an ML model of a dielectric-dependent hybrid+SOC gives the β-AlIn$_{0.25}$Ga$_{0.75}$O$_{3}$/β-Al$_{0.25}$In$_{0.25}$Ga$_{1.5}$O$_{3}$ interface, strained to β-Al$_{0.5}$Ga$_{1.5}$O$_{3}$ (010) (remark: this method failed a lab check) a ΔE$_{c}$ (β-Al$_{0.25}$In$_{0.25}$Ga$_{1.5}$O$_{3}$ relative to β-AlIn$_{0.25}$Ga$_{0.75}$O$_{3}$) of -0.65 eV.
ML-r2SCAN+rVV10 gives the Pd(001)–NbC(001) interface (remark: this method failed a lab check) a work of interfacial separation per unit area of 3.24 J/m².
ML-r2SCAN+rVV10 predicts that glassy 51.8WO$_{3}$–44.6HfO$_{2}$–3.6La$_{2}$O$_{3}$ (mol%) (remark: a learned potential made the glass) has a modulus of elasticity in tension of 61 GPa.
ML-r2SCAN+rVV10 gives bilayer RhTeBr (remark: this method failed a lab check) a separation work of 0.287 J/m².
ML-DFT-r2SCAN gives Y$_{2}$GeIBrO$_{4}$ (space group P2$_{1}$/c) an average lattice thermal conductivity κ$_{L}$ at 300 K without isotope scattering (Boltzmann transport equation, r2SCAN) of 1.78 W/(m K).
ML-DFT-r2SCAN predicts that LiBa$_{2}$Cu (10-16) (space group P6$_{3}$/mmc) has a work function φ of 2.37 eV.
ML-HSE06+SOC predicts that the InGaAs (In fraction 0.5625)/Si interface, strained to Si$_{0.9375}$Ge$_{0.0625}$ (001) (remark: this method failed a lab check) has a ΔE$_{c}$ (Si relative to In$_{0.5625}$Ga$_{0.4375}$As) of -0.04 eV.
ML-DFT-r2SCAN gives the (100) surface of SrSc2O2 (space group C2/m) a work function φ of 2.77 eV.